ML-r²SCAN gives the (100) surface of NaCu2SiS2F3 (P-4) a surface energy per unit area of 0.28 J/m^2.

ML-r2SCAN+rVV10 gives La2CuTe4(10-1) surface (P2_1/m) a work function φ of 4.27 eV.

ML-r²SCAN gives CaScAs(001) surface (I4/mmm) a work function φ of 2.02 eV.

ML-r2SCAN+U and HSE06 gives NaMnPO4 (Pnma) an ε_inf of 2.68.

ML-r²SCAN predicts that TiAu4Zn3(114) surface (P4/mmm) has a work function φ of 4.58 eV.

ML-r2SCAN+rVV10 with HSE06 band edges predicts that the SiO2(101) (α-cristobalite structure)/K(110) interface has a Schottky barrier height for electrons of 1.79 eV.

ML-RPBE predicts that KCo7TeSe4(10-12) surface (P-6m2) has a RPBE adsorption energy of OH of -0.12 eV.

ML-r²SCAN gives AgZn5Pt2 (Pbam) a heat of formation of -0.36 eV atom⁻¹.